Output of a DFT surrogate for known or invented materials:

With an ML model of a dielectric-dependent hybrid+SOC, we obtain for β-Al1.5In0.5O3/β-AlIn0.25Ga0.75O3 on β-Al0.25In0.25Ga1.5O3(001) (remark: this method failed a lab check) an Ec(β-AlIn0.25Ga0.75O3) - Ec(β-Al1.5In0.5O3) of -0.29 eV. With an ML model of a dielectric-dependent hybrid+SOC, we obtain for β-Al1.25In0.5Ga0.25O3/β-Al1.5Ga0.5O3 on β-Al1.25Ga0.75O3(001) (remark: this method failed a lab check) an Ec(β-Al1.5Ga0.5O3) - Ec(β-Al1.25In0.5Ga0.25O3) of 1.05 eV. Calculations on the PbHf0.5Sn0.5O3–Ba0.5Pb0.5Hf0.5Ti0.5O3 heterointerface (substrate: PbSnO3(001)) with an ML model of a dielectric-dependent hybrid+SOC (remark: this method failed a lab check) yield an Ec(Ba0.5Pb0.5Hf0.5Ti0.5O3) - Ec(PbHf0.5Sn0.5O3) of -0.10 eV. With an ML model of a dielectric-dependent hybrid+SOC, we obtain for the SrHfO3–BaTiO3 heterointerface (substrate: LaInTe3(001)) (remark: this method failed a lab check) an Ec(BaTiO3) - Ec(SrHfO3) of -2.40 eV. Calculations on the β-Al0.75In0.5Ga0.75O3–β-Al1.5Ga0.5O3 heterointerface (substrate: β-Al1.25Ga0.75O3(−201)) with an ML model of a dielectric-dependent hybrid+SOC (remark: this method failed a lab check) yield an Ec(β-Al1.5Ga0.5O3) - Ec(β-Al0.75In0.5Ga0.75O3) of 1.26 eV. With an ML model of a dielectric-dependent hybrid+SOC, we obtain for the SrHf0.5Ti0.5O3–PbSnO3 heterointerface (substrate: SrTiO3(001)) (remark: this method failed a lab check) an Ec(PbSnO3) - Ec(SrHf0.5Ti0.5O3) of -0.82 eV. With an ML model of a dielectric-dependent hybrid+SOC, we obtain for the β-AlGaO3–β-Al1.5Ga0.5O3 heterointerface (substrate: β-Al1.25Ga0.75O3(010)) (remark: this method failed a lab check) an Ec(β-Al1.5Ga0.5O3) - Ec(β-AlGaO3) of 0.41 eV. With an ML model of a dielectric-dependent hybrid+SOC, we obtain for SrHf0.75Sn0.25O3/LaScO3 on SrTiO3(001) (remark: this method failed a lab check) an Ec(LaScO3) - Ec(SrHf0.75Sn0.25O3) of 0.08 eV. Calculations on CaSnO3/LaScO3 on GdScO3(001) with an ML model of a dielectric-dependent hybrid+SOC (remark: this method failed a lab check) yield an Ec(LaScO3) - Ec(CaSnO3) of 2.19 eV. With an ML model of a dielectric-dependent hybrid+SOC, we obtain for the β-Al0.75In0.25GaO3–β-Al0.5Ga1.5O3 heterointerface (substrate: β-AlGaO3(010)) (remark: this method failed a lab check) an Ec(β-Al0.5Ga1.5O3) - Ec(β-Al0.75In0.25GaO3) of 0.02 eV. Calculations on the PbHf0.75Ti0.25O3–KNb0.25Sb0.75O3 heterointerface (substrate: BiAl0.75Lu0.25O3(001)) with an ML model of a dielectric-dependent hybrid+SOC (remark: this method failed a lab check) yield an Ec(KNb0.25Sb0.75O3) - Ec(PbHf0.75Ti0.25O3) of -1.02 eV. With an ML model of a dielectric-dependent hybrid+SOC, we obtain for β-Ga2O3/β-Al1.25Ga0.75O3 on β-Al2O3(010) (remark: this method failed a lab check) an Ec(β-Al1.25Ga0.75O3) - Ec(β-Ga2O3) of 1.43 eV. With an ML model of a dielectric-dependent hybrid+SOC, we obtain for SrHf0.75Ti0.25O3/LaIn0.25Lu0.75O3 on Ba0.5Pb0.5ZrO3(001) (remark: this method failed a lab check) an Ec(LaIn0.25Lu0.75O3) - Ec(SrHf0.75Ti0.25O3) of 1.83 eV. With an ML model of a dielectric-dependent hybrid+SOC, we obtain for the KNbO3–Ba0.5Pb0.5Hf0.75Ti0.25O3 heterointerface (substrate: SrTiO3(001)) (remark: this method failed a lab check) an Ec(Ba0.5Pb0.5Hf0.75Ti0.25O3) - Ec(KNbO3) of 1.34 eV. With an ML model of a dielectric-dependent hybrid+SOC, we obtain for the β-Al0.75In0.25GaO3–β-Al1.25Ga0.75O3 heterointerface (substrate: β-Al1.5In0.5O3(−201)) (remark: this method failed a lab check) an Ec(β-Al1.25Ga0.75O3) - Ec(β-Al0.75In0.25GaO3) of 0.47 eV. Calculations on the Ca0.5Pb0.5Zr0.5Hf0.5O3–SrHfO3 heterointerface (substrate: KTaO3(001)) with an ML model of a dielectric-dependent hybrid+SOC (remark: this method failed a lab check) yield an Ec(SrHfO3) - Ec(Ca0.5Pb0.5Zr0.5Hf0.5O3) of 0.37 eV.